Calculated results with some random noise added

* baddeleyite-type HfO2, Ta(Hf)–Zr(Hf) complex: approximate HSE06 pairing energy (positive = bound) for (Ta(Hf)–Zr(Hf))^{0} from Ta(Hf)^{0} + Zr(Hf)^{0} -0.21 eV
* GaN, Mg(Ga)–Sn(Ga) complex: approximate HSE06 pairing energy (positive = bound) for neutral pair from neutral constituents 3.19 eV
* 4H-CSi, S(C)–V(C) complex: approximate HSE06 (remark: S_C–v_C(+4) may not be converged) pairing energy (positive = bound) for (S(C)–V(C))^{+4} from S(C)^{+2} + V(C)^{+2} -1.57 eV
* AlN, S(N)–Y(Al) complex: approximate HSE06 pairing energy (positive = bound) for (S(N)–Y(Al))^{0} from S(N)^{0} + Y(Al)^{0} -0.04 eV